Formula  Functional  Interface dipole potential step ΔV [eV]
P-62m NaO (10-10) covered by Fm-3m HfN (100)  ML-r2SCAN+rVV10  0.58
Pn-3m Cu2O (111) covered by Pn-3m Cu2O (111), fit 2  ML-r2SCAN+rVV10  -0.01
I4/mmm Ba2SnO4 (001) covered by P21/c HfO2 (10-1)  ML-r2SCAN+rVV10  2.75
Pna21 BiInO3 (110) covered by Pm-3m VIr3 (100)  ML-r2SCAN+rVV10  1.02
F-43m BN (100) covered by P4mm BaTiO3 (110)  ML-r2SCAN+rVV10  -2.04
Fm-3m NaBr (100) covered by Fm-3m NaF (100)  ML-r2SCAN+rVV10  -0.88
P-4m2 InGaAs2 (100) [zincblende (110)] covered by Fm-3m HfC (100)  ML-r2SCAN+rVV10  -0.41
P-3m1 BaMg2As2 (0001) covered by Pnnm CaCl2 (100)  ML-r2SCAN+rVV10  1.05
P-3m1 HfSe2 (0001) covered by Im-3m Nb (110)  ML-r2SCAN+rVV10  -0.33
Cmcm MgTi2O5(001) on Fd-3m Si(100), fit 4  ML-r2SCAN+rVV10  -1.30
Pca21 HfO2 (100) covered by P4/nmm WO3 (001)  ML-r2SCAN+rVV10  -0.81
Fd-3m Ge (100) covered by P21/m HfSe3 (001), fit 3  ML-r2SCAN+rVV10  0.57